La16Si15.6Zn6.5O61.8 glass / ML-r2SCAN+rVV10 (remark: a learned potential made the glass) / Young's modulus 78 GPa
SiBN:H glass (19 at.% Si, 13 at.% B, 30 at.% N and 38 at.% H, mass density 1.552 g cm⁻³) / ML-r2SCAN+rVV10 (remark: a learned potential made the glass) / Young's modulus 42.7 GPa
Ga26.9In7.9Sn3.6Zn1.2O60.5 glass / ML-r2SCAN+rVV10 (remark: a learned potential made the glass) / Young's modulus 119 GPa
amorphous Ni63Ta18P19 / ML-r²SCAN (remark: a learned potential made the glass; the modulus is about 15% above a fully relaxed glass's) / Young's modulus 146 GPa
In16.5Ge9.7W7.4O66.4 glass / ML-r2SCAN+rVV10 (remark: a learned potential made the glass) / Young's modulus 75 GPa
InHfSi glass (atomic ratio In:Hf:Si = 38:8:54) / ML-r²SCAN (remark: a learned potential made the glass; the modulus is about 15% above a fully relaxed glass's) / Young's modulus 72 GPa
FeCrB glass (atomic ratio Fe:Cr:B = 47:17:36) / ML-r²SCAN (remark: a learned potential made the glass; the modulus is about 15% above a fully relaxed glass's) / Young's modulus 211 GPa
Te23.3Hf8.3Ti1.7O66.7 glass / ML-r2SCAN+rVV10 (remark: a learned potential made the glass) / Young's modulus 58 GPa